At the ML-r²SCAN with HSE06's shift level, amorphous Pb60B40 oxynitride with 85% N (remark: a learned potential made the glass; this method failed a lab check) shows a predicted E_Tauc of 2.32 eV.

At the ML-r²SCAN+rVV10 level, In23.2La13.6Y3.2O60 glass (remark: a learned potential made the glass) shows a ΔE_form of -2.60 eV per atom.

At the ML-DFT-r2SCAN level, Na6Ce4AlSbS12 (P3, no. 143) shows a predicted band-gap energy of 0.81 eV.

According to ML-DFT-r2SCAN, La5ScCd15Ni4W2 (10-10) (P-3m1, no. 164) has a specific surface energy of 0.94 J/m^2.

At the ML-r²SCAN with HSE06 band edges level, Ag vacancy in AgLaSe2 (I-42d) (remark: further charges may be stable) shows a transition level ε(0/-1) measured from the VBM of 0.07 eV.

According to ML-r²SCAN+rVV10, PF3 (Pna21, no. 33) has a hole eff. mass of 3.00 m₀.

According to ML-DFT-r2SCAN, a dilute Hf impurity in Cu (Fm-3m, no. 225) has a dissolution energy from the elemental solute of 0.60 eV.

According to ML-DFT-r2SCAN, Ti2AuO (10-11) (P63/mmc, no. 194) has a WF of 3.84 eV.